Machine-learning estimates, not calculations

orthorhombic Fe<sub>3</sub>Al<sub>2</sub>Si<sub>4</sub>(010)/orthorhombic Sr<sub>2</sub>Nb<sub>2</sub>O<sub>7</sub>(010)
functional: ML-r²SCAN+rVV10
remark: this method failed a lab check: work of separation
work of separation: 1.3 J/m²

B2 TiTc(111)/cubic Si(111)
functional: ML-r²SCAN+rVV10
remark: this method failed a lab check: work of separation
work of separation: 4.87 J/m²

TiAl(101)/Sr-terminated SrVO<sub>3</sub>(001)
functional: ML-r²SCAN+rVV10
remark: this method has passed no lab check, and failed one on pairs that react
work of separation: 1.02 J/m²

Fm-3m Ir(110) on Pm-3m LuPd(110)
functional: ML-r²SCAN+rVV10
work of separation: 4.7 J/m²